According to ML-r²SCAN+rVV10, Ccce AuSn4(110) on P4/mmm CoPt(101) has a minimum interfacial distance of 2.62 Å. At the ML-r²SCAN+rVV10 shifted to the HSE06 gap level, HgNaPF6 (Cm) shows a refractive-index anisotropy at 589 nm of 0.41. At the ML-r²SCAN level, MoHfO4 (P-62m) shows a μ0M of 0.188 T. At the ML-r²SCAN+rVV10 level, SiS3 (Pmm2) shows a predicted SOC-corrected band gap of 1.82 eV. According to ML-r²SCAN, ZrWGd6 (P4/mmm) has a volume-specific absorption cross-section σ_abs/V of a small sphere in H₂O (400–700 nm) of 16.8 μm²/μm³. According to ML-r²SCAN+rVV10, LaHI2 (R3m) has a predicted minimum direct energy gap of 3.54 eV. At the ML-r²SCAN+rVV10 level, amorphous B57Al22Ca21 oxide (remark: a learned potential made the glass) shows a ⟨CN_cation⟩ of 4.13. At the ML-r²SCAN+U level, Mo4TlLiO8 (Fdd2) shows a μ0M of 0.002 T.